# Approximate values from a learned model for known or invented materials (not first-principles results)

1. amorphous Hf62Y27Si11 oxynitride with 54% N: ML-r2SCAN+rVV10 (remark: a learned potential made the glass) dens. 8.03 g/cm3
2. Pm (0001)/ZrRu (110): ML-r2SCAN+rVV10 (remark: this method failed a lab check) work of separation 3.01 J m-2
3. NaMgZnBeScSe5 in P1, interstitial C: an ML model of the study of a defect (r2SCAN, against HSE06's band edges) (remark: further charges may be stable) energy of formation of the defect with the Fermi energy at the gap centre, in the growth limit that favours it 4.08 eV
4. copper iron mercury selenide Cu$_2$FeHgSe$_4$ in P2$_1$/m, monoclinic: ML-DFT (r2SCAN) (remark: without LO-TO splitting) ω$_{max}$(Γ) 266 cm-1
5. ZnSnSbP in P1, triclinic: ML-DFT (r2SCAN) electronic contribution to the dielectric constant 14.6
6. trigonal SiO$_2$ (01$\bar{1}$1)/BeO$_2$H$_2$ (001) heterointerface: ML-r2SCAN+rVV10 with HSE06 band edges barrier height for holes going from the film to the substrate -0.16 eV
7. Si0.03125Ge0.96875/Si0.875Ge0.125 on Ge(110): ML-HSE06 + spin-orbit coupling (remark: this method failed a lab check) barrier height for holes going from the first layer to the second layer 0.48 eV
8. vanadium platinum germanide V$_2$PtGe in P4/mmm, tetragonal, (102) surface plane: ML-RPBE RPBE adsorption energy of H -0.55 eV
9. junction between Al$_{0.875}$In$_{0.125}$As and Ga$_{0.4375}$Al$_{0.5625}$Sb grown on InP(001): ML-HSE06 + spin-orbit coupling (remark: this method failed a lab check) barrier height for holes going from the first layer to the second layer -1.01 eV
10. MnSO$_3$·3H$_2$O in P2$_1$2$_1$2$_1$, orthorhombic: ML-r2SCAN+U (remark: without LO-TO splitting) ω$_{max}$(Γ) 3772 cm-1
11. AlWO2Cl4 in C2/m: ML-r2SCAN+U E$_f$ -1.83 eV atom⁻¹
12. CePt$_2$Ir$_2$ intermetallic in P4/nmm, tetragonal, one platinum and one iridium atom with their lattice sites swapped, charge: 0: ML-DFT (r2SCAN) energy cost of swapping two nearby atoms 0.03 eV